# Learned estimates of DFT results for real and hypothetical materials (not calculations)

According to ML-RPBE, the (011) surface of CuZn3Ga [Cmcm] has an adsorption energy of H by RPBE of 0.26 eV.
At the ML model of the study of adsorption in HSE06+D4 (starting from r2SCAN's structures) level, NaRhSn (1 0 0) [P4/nmm, tetragonal] shows an adsorption energy of H by HSE06+D4 of -0.76 eV.
At the ML-RPBE level, Nb2MoNi (1 1 0) [Fm-3m, cubic] shows an adsorption energy of N by RPBE of -1.99 eV.
At the ML-RPBE level, Ir2CoSi (0001) [P63/mmc, hexagonal] shows an adsorption energy of S by RPBE of -1.46 eV.
At the ML model of the study of adsorption in HSE06+D4 (starting from r2SCAN's structures) level, the (13-1) surface of NbFe40Mg7 [Cm] shows an adsorption energy of H by HSE06+D4 of -0.87 eV.
According to ML-RPBE, Be4Te3S (1 0 2) [I-42m, tetragonal] has an adsorption energy of C by RPBE of 4.37 eV.
At the ML-RPBE level, Mo3Ge (1 0 0) [Pm-3n, cubic] shows an adsorption energy of OH by RPBE of -1.02 eV.
At the ML model of the study of adsorption in HSE06+D4 (starting from r2SCAN+rVV10's structures) level, Ti2ON (10-14) [R-3m, rhombohedral] shows an adsorption energy of CO by HSE06+D4 of -1.24 eV.
At the ML model of the study of adsorption in HSE06+D4 (starting from r2SCAN's structures) level, TiFeCu45Sn3Ge12 (0 1 1) [P1, triclinic] shows an adsorption energy of OH by HSE06+D4 of -0.73 eV.
At the ML-RPBE level, SrIrO3 (0 2 1) [Cmmm, orthorhombic] shows an adsorption energy of O by RPBE of 1.10 eV.
At the ML-RPBE level, V3C2 (10-10) [P6322, hexagonal] shows an adsorption energy of H by RPBE of -0.88 eV.
According to ML-RPBE, Y3SbO6 (2 0 -1) [Cm, monoclinic] has an adsorption energy of H by RPBE of 0.56 eV.
According to ML-RPBE, ScFe4Be8 (1 1 4) [I4/mmm, tetragonal] has an adsorption energy of H by RPBE of -0.73 eV.
According to ML-r2SCAN, CeAg3S3 (0001) [R-3, rhombohedral] has an adsorption energy of OOH by r2SCAN of 3.93 eV.
According to ML-r2SCAN, Tb2OsAl4Sn2 (0 0 1) [I4/mmm, tetragonal] has an adsorption energy of H2O by r2SCAN of -0.67 eV.
According to ML-RPBE, γ-SrRh2As2 (0 0 1) has an adsorption energy of H by RPBE of 0.16 eV.
At the ML-RPBE level, Zr30ZnN32O7 (01-13) [P-3m1, trigonal] shows an adsorption energy of OOH by RPBE of 2.51 eV.
According to ML-RPBE, HfTaONSe2 (1 1 1) [P21, monoclinic] has an adsorption energy of CO by RPBE of -0.66 eV.
At the ML-BEEF-vdW, on RPBE's structures level, Sc4C2Se (01-15) [R-3m, rhombohedral] shows an adsorption energy of OOH by BEEF-vdW of 1.30 eV.
According to ML-r2SCAN, iron monogermanide (1 1 1) [Pm-3m, cubic] has an adsorption energy of O by r2SCAN of 0.26 eV.
At the ML model of the study of adsorption in HSE06 (starting from r2SCAN's structures) level, BaAgAu (11-22) [P-6m2, hexagonal] shows an adsorption energy of HCOO by HSE06 of -2.56 eV.
At the ML model of the study of adsorption in HSE06 (starting from r2SCAN+rVV10's structures) level, Ga3Ir (0001) [P63/mmc, hexagonal] shows an adsorption energy of S by HSE06 of -0.73 eV.
At the ML model of the study of adsorption in HSE06 (starting from r2SCAN's structures) level, MnAlTa (0 0 1) [P4/nmm, tetragonal] shows an adsorption energy of Cl by HSE06 of -1.94 eV.
At the ML-RPBE level, Sc7Ti2Ge2C5 (0 1 -1) [P-1, triclinic] shows an adsorption energy of H by RPBE of -0.95 eV.